compound	theory	remark	ΔV_th [V]
amorphous SiO₂/HfO₂ with a dipole layer of Po oxide (3.6×10¹⁴ cations/cm²)	ML-r²SCAN	a learned potential made the glass; this method failed a lab check; the HfO2 is largely crystalline	-0.844